Machine-learning estimates, not calculations

Pm-3m TaIr3(100) on Im-3m Ra(100)
functional: ML-predicted r2SCAN+rVV10
interface separation energy: 1.96 J m⁻²

CuPd(110) on BeAl2O4(101) (olivine structure)
functional: ML-predicted r2SCAN+rVV10
remark: this method failed a lab check: a work of adhesion's change between two substrates
work of interfacial separation per unit area: 1.26 J m⁻²

tetragonal Ag$_{2}$BaGeS$_{4}$(001)/half-Heusler yttrium platinum antimonide (100) interface
functional: ML-predicted r2SCAN+rVV10
interface separation energy: 1.28 J m⁻²

CsCl-type TbMg(100)/orthorhombic Sr$_{3}$Sn$_{2}$O$_{7}$(100) interface
functional: ML-predicted r2SCAN+rVV10
remark: this method failed a lab check: work of separation
interface separation energy: 1.64 J m⁻²

hexagonal YCuO$_{2}$(11-22)/B1 magnesium oxide (100) interface
functional: ML-predicted r2SCAN+rVV10
interface separation energy: 1.06 J m⁻²

B2 LiTl(100)/cubic potassium chloride (100) interface
functional: ML-predicted r2SCAN+rVV10
remark: this method failed a lab check: work of separation
interface separation energy: 0.28 J m⁻²

orthorhombic scandium monosilicide (111)/hexagonal Ti$_{2}$AlC(0001) interface
functional: ML-predicted r2SCAN+rVV10
interface separation energy: 3.45 J m⁻²

Zn(0001) on PtCoO2(01−12) (delafossite structure)
functional: ML-predicted r2SCAN+rVV10
remark: this method has passed no lab check, and failed one on pairs that react
work of interfacial separation per unit area: 1.49 J m⁻²

hexagonal close-packed osmium(0001)/orthorhombic magnesium silicon nitride (100) interface
functional: ML-predicted r2SCAN+rVV10
remark: this method failed a lab check: work of separation
interface separation energy: 2.48 J m⁻²

cubic titanium carbide (100)/cubic scandium antimonide (100) interface
functional: ML-predicted r2SCAN+rVV10
interface separation energy: 1.5 J m⁻²

CuAu-type NbIr(101)/tetragonal niobium phosphide (101) interface
functional: ML-predicted r2SCAN+rVV10
interface separation energy: 4.16 J m⁻²

B2 NdHg(110)/rhombohedral KErTe$_{2}$(10-14) interface
functional: ML-predicted r2SCAN+rVV10
remark: this method failed a lab check: work of separation
interface separation energy: 1.06 J m⁻²

cubic yttrium dihydride (111)/trigonal tin disulfide (0001) interface
functional: ML-predicted r2SCAN+rVV10
remark: this method failed a lab check: work of separation
interface separation energy: 2.12 J m⁻²

hexagonal palladium monotelluride (10-10)/tetragonal ditantalum boride (001) interface
functional: ML-predicted r2SCAN+rVV10
interface separation energy: 3.22 J m⁻²

Fm-3m Al(110) on C2/m Y2Si2O7(110)
functional: ML-predicted r2SCAN+rVV10
remark: this method failed a lab check: work of separation
interface separation energy: 0.94 J m⁻²

orthorhombic copper diselenide (001)/tetragonal tantalum arsenide (001) interface
functional: ML-predicted r2SCAN+rVV10
interface separation energy: 3.01 J m⁻²

α-Ta(110)/CrVO4-type indium vanadate (011) interface
functional: ML-predicted r2SCAN+rVV10
remark: this method failed a lab check: work of separation
interface separation energy: 2.87 J m⁻²

Ccce AuSn4(001) on Pnnm RuSb2(110)
functional: ML-predicted r2SCAN+rVV10
remark: this method failed a lab check: work of separation
interface separation energy: 1.2 J m⁻²

hexagonal LiPd(10-11)/trigonal tantalum hemicarbide (10-10) interface
functional: ML-predicted r2SCAN+rVV10
interface separation energy: 3.59 J m⁻²

P6322 Ni3N(0001) on I-42m Cu2CdSnS4(001)
functional: ML-predicted r2SCAN+rVV10
remark: this method failed a lab check: work of separation
interface separation energy: 2.07 J m⁻²

rhombohedral Bi$_{2}$GeTe$_{4}$(0001)/rhombohedral boron(10-11) interface
functional: ML-predicted r2SCAN+rVV10
interface separation energy: 1.63 J m⁻²

cubic HoTl(110)/anti-ThCr2Si2-type Gd$_{2}$BiO$_{2}$(103) interface
functional: ML-predicted r2SCAN+rVV10
interface separation energy: 1.56 J m⁻²

body-centered cubic lithium(110)/tetragonal Mn$_{2}$Au(110) interface
functional: ML-predicted r2SCAN+rVV10
interface separation energy: 1.89 J m⁻²

I4/mcm Mo2B(101) on P6322 Ni3N(10-11)
functional: ML-predicted r2SCAN+rVV10
interface separation energy: 5.56 J m⁻²